Throughout this document, values are a machine-learned model's estimates of what the named functional would produce, not calculations or measurements. Some random noise has been added.

Method: ML-estimated HSE06; property: Eb (neutral pair from neutral constituents, positive means attraction); structure: a substitutional tin impurity complexed with a substitutional sulfur impurity in diamond-cubic germanium (Fd-3m, No. 227); value: 0.7 eV.
Our ML-estimated r2SCAN+rVV10 estimate of the work of adhesion (energy per area to part the interface into relaxed surfaces, leaving the impurity where the energy is lower) for an interface holding 4.8 atoms of chromium per square nanometre between Sb (0001) and La₂SiO₅ (100) (remark: this method failed a lab check: a work of adhesion's change between two substrates) is 0.36 J/m^2.
In the ML-estimated r²SCAN description of substitutional sulfur at the Si (111) face beneath a layer of Mg₂La (relaxed from COD 2206344) (remark: an idealized interface), the segregation energy (minimum dopant energy over interface sites minus its energy within the semiconductor) is -3.2 eV.
Modelling a complex of a Sc-for-Si substitution and a Pd-for-Ge substitution in zinc-blende Si0.5Ge0.5 (alloy with ordered site occupancy) with ML-estimated HSE06, one finds that the binding energy (neutral defects, isolated defects minus complex) is 1.5 eV.
For reference, the ML-estimated r2SCAN+rVV10 relaxed separation work (lower of the values for leaving the impurity on the film or on the substrate) for a film of AgMg (110) on baddeleyite-structured ZrO₂ (111) with 10.8 atoms of chlorine per square nanometre at the interface (remark: this method failed a lab check: a work of adhesion's change between two substrates) is 0.6 J/m^2.
The E_bind (energy released on pairing) for neutral defects obtained with ML-estimated HSE06 for the Fe_W-F_Se complex in 2H-Se2W (P63/mmc, hexagonal) is about 1.8 eV.
Applied to substitutional tin at the SiGe (110) face beneath a layer of TiNi (remark: an idealized interface), ML-estimated r²SCAN gives the minimum segregation energy (interface minus semiconductor interior, at the most favourable site) as -0.38 eV.
Density functional theory with ML-estimated r²SCAN puts the best-site segregation energy for one palladium atom in an interstitial position at the ErSi/Si (110) interface (remark: an idealized interface) at about -1.59 eV.
For the P–Si complex (P_O–Si_Ce) in ceria (CeO2), the binding energy (positive if they attract) (between neutral defects) expected from ML-estimated HSE06 is about 6.86 eV.
In ML-estimated HSE06, the binding energy Eb (> 0 is attractive) for neutral defects associated with the Mo–B complex (Mo_La–B_i) in rhombohedral LaAlO3 is about 3.70 eV.
The predicted complex binding energy (energy cost of separating the pair) for neutral pair from neutral constituents for the Nb-Fe pair (Nb_{i}–Fe_{Si}) in zircon-type hafnium(IV) silicate, using ML-estimated HSE06, is 7.0 eV.
Here the binding energy E_b (neutral pair from neutral constituents, isolated defects minus complex) for a nearest-neighbor O_i–Mo_Ga pair in CuAu-I ordered In0.5Ga0.5As (ordered alloy phase) is given by ML-estimated HSE06 as 1.08 eV.
